Estimates from a network trained on simulations for real and hypothetical materials (not calculations).

Compound, Space group, Method, Bulk modulus [GPa]
IrUSi, P2_13, ML-DFT (r2SCAN), 149
NbTl2O4, I4/mmm, ML-r2SCAN+rVV10, 76